## Hf5Si3/Si(111) stack, with C segregated at the interface
ML-r²SCAN with HSE06 band edges results
remark: this method failed a lab check
φBn: 0.5 eV

## YCuSe2 [C2/m], Br on Se's site
ML-r²SCAN with HSE06 band edges results
remark: further charges may be stable
(0/-) charge transition level above the VBM: 2.1 eV

## Sr11CaSc14O33 [P63mc], N on O's site, in the growth that favours it most
ML-r²SCAN with HSE06 band edges results
remark: further charges may be stable
formation energy for EF in the middle of the band gap: 1.5 eV

## CaIn2S4 [Cccm], Ni on In's site
ML-DFT-HSE06 results
remark: further charges may be stable
(0/-) charge transition level above the VBM: 0.7 eV

## Cu17V9N18 [P3m1]
ML-DFT-r2SCAN results
bulk elastic modulus: 205 GPa

## chalcopyrite silver aluminum telluride, Cr atom occupying a Te lattice site (CrTe)
ML-DFT-HSE06 results
remark: further charges may be stable
(+/0) charge transition level above the VBM: 0.0 eV

## LaMgNiSn2 [P4/nmm]
ML-DFT-PBEsol results
intrinsic resistivity at 300 K: 26 micro-ohm cm

## Sc2WRuC3 [Cm]
ML-r²SCAN, quasi-harmonic to first order results
r²SCAN orientation-averaged coefficient of linear thermal expansion at 300 K: 6 10⁻⁶/K